Machine-learning estimates, not calculations

Task: estimate the ML-predicted HSE06 result for the F_O-Be_i complex in polar orthorhombic HfO2.
Answer: fixed-charge binding energy (q = +3) -0.36 eV

Q: What does surrogate HSE06 give for the V_As-Ni_i pair in zinc-blende GaAs?
A: The energy gain upon v_As(0) + Ni_i(0) → v_As–Ni_i(0) is 1.24 eV.